Estimated by a model fitted to DFT

compound, theory, remark, result
Fd-3m ZrW2(110) on Cmc21 HfGeTe4(010), estimated r²SCAN+rVV10, this method failed a lab check: work of separation, work per unit area to separate the interface into two free surfaces 2.17 J/m^2
Cu(111) deposited on Ni₅Ge₃(100), estimated r²SCAN+rVV10, -, work per unit area to separate the interface into two free surfaces 3.17 J/m^2
film of Ba(110) on rutile-structured TiO₂(100), estimated r²SCAN+rVV10, this method failed a lab check: a work of adhesion's change between two substrates, reversible work per unit area to separate the interface into two free surfaces 1.74 J/m^2
LiTl(110) deposited on MoN(101̄1), estimated r²SCAN+rVV10, -, work per unit area to separate the interface into two free surfaces 2.01 J/m^2
ferroelectric orthorhombic HfO₂(100) deposited on SrO(100), estimated r²SCAN+rVV10, -, work per unit area to separate the interface into two free surfaces 1.56 J/m^2
CoSi₂(110) deposited on ZrW₂(111), estimated r²SCAN+rVV10, -, work per unit area to separate the interface into two free surfaces 4.59 J/m^2
YI₃(0001) deposited on PbCl₂(001), estimated r²SCAN+rVV10, -, work per unit area to separate the interface into two free surfaces 0.24 J/m^2
YPd₃(110) deposited on RbTbS₂(101̄4), estimated r²SCAN+rVV10, this method failed a lab check: work of separation, work per unit area to separate the interface into two free surfaces 1.49 J/m^2